Estimates from a network trained on simulations for materials that may not exist (not simulated directly).

formula	space group	method	elastic stiffness C66 [GPa]
Mg5Au4O14	#71	ML-r2SCAN meta-GGA	52.1
Mg3Zn2Fe5Sn5	Pmn21	ML-r2SCAN meta-GGA	43.9
Ba3MgCa2S6	#12	ML-r2SCAN+rVV10	31.9
AgSc7Ga2	#139	ML-r2SCAN meta-GGA	47.4
NbPd	#63	ML-r2SCAN meta-GGA	37.5
BaZnAlPd2	#119	ML-r2SCAN meta-GGA	12.1
Zr10Tl3Ga3O9	#62	ML-r2SCAN meta-GGA	64.1
ordered Ga0.5Al0.5Cl2	#52	ML-r2SCAN meta-GGA	8.8
Bi3O4I	#15	ML-r2SCAN meta-GGA	16.9
P2LaPt2	#11	ML-r2SCAN meta-GGA	42.4
Ta4Mo3Pt	Pmmm	ML-r2SCAN meta-GGA	88.7
Zn3AlPS3	#38	ML-r2SCAN meta-GGA	23.9
Ba2Ti2SbAsOF2	I4mm	ML-r2SCAN meta-GGA	59.2
Y3Ag2Si4	#12	ML-r2SCAN meta-GGA	62.9
La4Rh3Si	Pmm2	ML-r2SCAN meta-GGA	16.5
Co3Mn3Zr2O16	Cm	ML-r2SCAN+U	79.0
Ca4Pd5In2	#10	ML-r2SCAN meta-GGA	29.2
Cs3TbF6	Pna21	ML-r2SCAN+U	10.8
ZrNi2Ir	#111	ML-r2SCAN meta-GGA	119.8
LaRh2Zn2	#129	ML-r2SCAN meta-GGA	27.2
Y3Si5	#63	ML-r2SCAN meta-GGA	56.5
Ba5Si2AgGe2P7	#12	ML-r2SCAN meta-GGA	26.8
YAuZn3	#63	ML-r2SCAN meta-GGA	34.5
MgCr2H12	#2	ML-r2SCAN+U+rVV10	24.1
La3TaGe4	#129	ML-r2SCAN meta-GGA	51.9
La2TaCu2Te2S	#6	ML-r2SCAN+rVV10	39.4
NiSc2Se4	#12	ML-r2SCAN meta-GGA	34.7
YMg2Ga2	#123	ML-r2SCAN meta-GGA	49.5
TlAlO2	#46	ML-r2SCAN+rVV10	34.0
Lu2MgIr4Sn3	#115	ML-r2SCAN meta-GGA	54.3
CaInMg4Pt2	#38	ML-r2SCAN meta-GGA	44.1
CaZn3As	P4/nmm	ML-r2SCAN meta-GGA	32.7